These calculated values have been blurred a little, so none is exact.

System: migration of the Pt_Mo–V_Mo pair in bcc Mo; functional: approximate r2SCAN; vacancy formation energy E_f: 2.5 eV.
Approximate r2SCAN | migration of the Al_W–V_W pair in bcc W | vacancy formation energy E_f | about 3.36 eV
The entry for migration of the Re_W–V_W pair in bcc W (remark: The final single points moved r2SCAN's barrier by +0.27 eV, so it depends on the k-points, or on which electronic state a run finds) records the approximate r2SCAN vacancy formation energy E_f as about 3.34 eV.
The vacancy formation energy E_f for Ag migration by the vacancy mechanism in Ta (Im-3m, bcc, on Ta's site, paired with a vacancy of Ta), according to approximate r2SCAN, is about 3.2 eV.
If you need the vacancy formation energy E_f for migration of the Ru_Cu–V_Cu pair in fcc Cu, approximate r2SCAN gives about 1.71 eV.
The approximate r2SCAN number for the vacancy formation energy E_f of In migration by the vacancy mechanism in Au (Fm-3m, fcc, on Au's site, paired with a vacancy of Au) is 0.3 eV.
